Approximate values from a learned model for real and hypothetical materials (not simulated directly).

When Si-ended 312 MAX-structured Ti3SiC2(0001) with a Hf(0001) overlayer is calculated with ML-r2SCAN+rVV10 (remark: this method failed a lab check), the ideal work of separation is 4.55 J/m^2.